Surrogate-model predictions

P6_3/mmc Nd(0001)/F-43m GaN(110) | ML-r2SCAN+rVV10 (remark: this method failed a lab check: work of separation) | work of separation: 2.61 J/m²
P-3m1 Ag2F(10-10)/P4_2/mnm MoO2(100) | ML-r2SCAN+rVV10 | work of separation: 0.76 J/m²
Fd-3m Ti2C(100)/C2/c Li3TaO4(001) | ML-r2SCAN+rVV10 (remark: this method failed a lab check: work of separation) | work of separation: 2.9 J/m²
Fm-3m Pd(110)/P6_3/mmc Ru(10-10) | ML-r2SCAN+rVV10 | work of separation: 4.13 J/m²
R-3m Ca2PI(10-14)/F-43m GaSb(100) | ML-r2SCAN+rVV10 | work of separation: 0.82 J/m²
R-3m MgCN2(01-12)/P2/c GdTaO4(001) | ML-r2SCAN+rVV10 | work of separation: 1.02 J/m²
Fm-3m Ag(110)/I-4 Ni3P(110) | ML-r2SCAN+rVV10 | work of separation: 2.05 J/m²
Fm-3m Pb(100)/P6_3mc InN(10-10) | ML-r2SCAN+rVV10 (remark: this method failed a lab check: work of separation) | work of separation: 1.2 J/m²
P6_3/mmc Ru(10-11)/Pm-3m CsPbCl3(100) | ML-r2SCAN+rVV10 (remark: this method failed a lab check: work of separation) | work of separation: 1.09 J/m²
Pm-3m CoGa(110)/P4/mmm MnPd(001) | ML-r2SCAN+rVV10 | work of separation: 3.63 J/m²
P6_3/mmc Ti2GaC(0001)/Fd-3m YIr2(111) | ML-r2SCAN+rVV10 | work of separation: 4.14 J/m²
Pa-3 PdSb2(111)/P6_3/mmc Ta2AlC(0001) | ML-r2SCAN+rVV10 | work of separation: 3.37 J/m²